Predictions of a model fitted to DFT (not simulated directly).

## amorphous HfO₂–crystalline Zr₃Tl interface
ML-r2SCAN results
remark: a learned potential made the glass; this method failed a lab check
WF_eff: 3.58 eV

## amorphous HfO₂–CoSn interface
ML-r2SCAN results
remark: a learned potential made the glass; this method failed a lab check
WF_eff: 4.35 eV